1. Y₃Sc₃Al₂O₁₄ in C2/m, no. 12, neutral missing O atom, O-rich chemical potentials: ML-r²SCAN E_f 0.6 eV
2. Sr₃Al₂O₆ in C2/m, no. 12, neutral missing Al atom, Al-rich chemical potentials: ML-r²SCAN E_f 10.9 eV
3. ordered In₀.₇₅Al₀.₂₅P in P4̄3m, no. 215, neutral missing Al atom, Al-rich chemical potentials: ML-r²SCAN E_f 5.4 eV
4. Zr5ScPt6In4Sb2 in C2, neutral In vacancy, In-rich: ML-r²SCAN E_f 3.3 eV
5. Sr₄La₃Pd₁₇ in P4̄3m, no. 215, neutral missing Pd atom, Pd-rich chemical potentials: ML-r²SCAN E_f 0.5 eV
6. SrNiIr in Imma, no. 74, neutral missing Ir atom, Ir-rich chemical potentials: ML-r²SCAN E_f 1.6 eV
7. GeWO₅ in P4/n, no. 85, neutral missing W atom, W-rich chemical potentials: ML-r²SCAN E_f 14.1 eV
8. Al₆IrO₁₂ in R3̄, no. 148, neutral missing Al atom, Al-rich chemical potentials: ML-r²SCAN E_f 11.1 eV
9. MnFe₂S₄ in I4̄2m, no. 121, neutral missing S atom, S-rich chemical potentials: ML-r²SCAN E_f 3.1 eV
10. Na₃Cd₃OsO₈ in R3̄m, no. 166, neutral missing O atom, O-rich chemical potentials: ML-r²SCAN E_f 2.4 eV
11. K₂Li₂SrNiAs₂S₂ in Pmma, no. 51, neutral missing S atom, S-rich chemical potentials: ML-r²SCAN E_f 4.9 eV
12. Ti₂O(PO₄)₂ in Cmce, no. 64, neutral missing O atom, O-rich chemical potentials: ML-r²SCAN E_f 4.2 eV
13. BaCo(VO₄)₂ in C2/m, no. 12, neutral missing Co atom, Co-rich chemical potentials: ML-r2SCAN+U E_f 7.4 eV
14. Ag₄PbCd₂SnSe₈ in P4̄, no. 81, neutral missing Ag atom, Ag-rich chemical potentials: ML-r2SCAN+rVV10 E_f 0.7 eV
15. ordered Cd₀.₂Zn₀.₈O in Cc, no. 9, neutral missing O atom, O-rich chemical potentials: ML-r²SCAN E_f 3.0 eV
16. KAg(CN)₂ in P3̄1c, no. 163, neutral missing N atom, N-rich chemical potentials: ML-r²SCAN E_f 2.8 eV
17. Fe3TiN4 in I-42m, neutral Fe vacancy, Fe-rich: ML-r²SCAN E_f 2.5 eV
18. Ta₃In₄Pt₂ in Immm, no. 71, neutral missing In atom, In-rich chemical potentials: ML-r²SCAN E_f 1.1 eV
19. Cu₂MgSnSe₄ in Pmn2₁, no. 31, neutral missing Sn atom, Sn-rich chemical potentials: ML-r²SCAN E_f 3.1 eV
20. Cu₂CdGeTe₂S₂ in P1, no. 1, neutral missing S atom, S-rich chemical potentials: ML-r²SCAN E_f 2.1 eV
21. AgAuTe4 in P2/c, neutral Ag vacancy, Ag-rich: ML-r2SCAN+rVV10 E_f 0.5 eV
22. Cu13Ta3P9O36 in P1, neutral O vacancy, O-rich: ML-r²SCAN E_f 3.6 eV
23. MoSc₂B₄ in P3m1, no. 156, neutral missing Mo atom, Mo-rich chemical potentials: ML-r²SCAN E_f 3.9 eV
24. SrAu₂Ga₅ in Immm, no. 71, neutral missing Ga atom, Ga-rich chemical potentials: ML-r²SCAN E_f 0.4 eV